Machine-learning estimates, not calculations

With surrogate r2SCAN+rVV10, we obtain for a SrRuO3(010)/Ni3S2(10-11) stack a work per unit area to separate the interface into two free surfaces of 1.9 J m⁻².
Calculations on I4/mcm Ta5Ge3(101) on I4/mcm W5Si3(101) with surrogate r2SCAN+rVV10 yield a work per unit area to separate the interface into two free surfaces of 4.84 J m⁻².
With surrogate r2SCAN+rVV10, we obtain for the Ir(001)/rutile-structured SnO2(100) interface (remark: this method failed a lab check: a work of adhesion's change between two substrates) a reversible work per unit area to separate the interface into two free surfaces of 2.39 J m⁻².
Calculations on P-4m2 AlGaAs2(100) [zincblende (110)] on F-43m CdTe(110) with surrogate r2SCAN+rVV10 yield a work per unit area to separate the interface into two free surfaces of 0.53 J m⁻².
With surrogate r2SCAN+rVV10, we obtain for a ThIr5(10-10)/SrPd5(10-10) stack a work per unit area to separate the interface into two free surfaces of 4.54 J m⁻².
Calculations on P63mc GaN(0001)A on P-3m1 CaMg2N2(0001) with surrogate r2SCAN+rVV10 yield a work per unit area to separate the interface into two free surfaces of 1.9 J m⁻².
Calculations on a W2B(211)/Pd3S(001) stack with surrogate r2SCAN+rVV10 yield a work per unit area to separate the interface into two free surfaces of 3.62 J m⁻².
With surrogate r2SCAN+rVV10, we obtain for a Cu(100)/Ru7B3(0001) stack a work per unit area to separate the interface into two free surfaces of 3.84 J m⁻².
Calculations on a Mg(0001)/LaMg(110) stack with surrogate r2SCAN+rVV10 yield a work per unit area to separate the interface into two free surfaces of 1.49 J m⁻².
With surrogate r2SCAN+rVV10, we obtain for Pm-3m SmRh(110) on I-42m Zr3GeO8(001) (remark: this method failed a lab check: work of separation) a work per unit area to separate the interface into two free surfaces of 2.28 J m⁻².
With surrogate r2SCAN+rVV10, we obtain for an InTe(110)/NbAs(001) stack a work per unit area to separate the interface into two free surfaces of 2.48 J m⁻².
Calculations on a WN(10-10)/CaCd2Sb2(0001) stack with surrogate r2SCAN+rVV10 (remark: this method failed a lab check: work of separation) yield a work per unit area to separate the interface into two free surfaces of 0.57 J m⁻².
Calculations on I4/mmm Pr2O2Te(103) on R-3m RbHoS2(10-14) with surrogate r2SCAN+rVV10 yield a work per unit area to separate the interface into two free surfaces of 1.07 J m⁻².
With surrogate r2SCAN+rVV10, we obtain for a CoSn(0001)/Ru(10-10) stack a work per unit area to separate the interface into two free surfaces of 4.59 J m⁻².
With surrogate r2SCAN+rVV10, we obtain for a Cs2TeBr6(111)/CaCd2P2(0001) stack a work per unit area to separate the interface into two free surfaces of 0.42 J m⁻².
Calculations on Pm-3m TmAu(111) on P21/c MoO2(10-1) with surrogate r2SCAN+rVV10 yield a work per unit area to separate the interface into two free surfaces of 2.56 J m⁻².